# ML estimates (not first-principles results)

| Crystal | Symmetry | Case | Theory | Remark | Result |
|---|---|---|---|---|---|
| MnWMoO6 | Pc | - | ML-r2SCAN+U | - | effective hole mass 3.2 m_e |
| Ba1 Mn1 Pb2 Se5 | C2 | - | ML-HSE06 | - | optical dielectric constant 9 |
| La$_2$Te$_3$ (lanthanum(III) telluride) | P4$_2$/nmc | Vac$_{\mathrm{Te}}$ | ML-HSE06 | further charges may be stable | trap level E$_t$ − E$_v$ (+/0) 0.7 eV |
| ordered CdSe$_{0.75}$Te$_{0.25}$ | R3m | - | ML-r2SCAN | - | predicted electronic band gap 0.6 eV |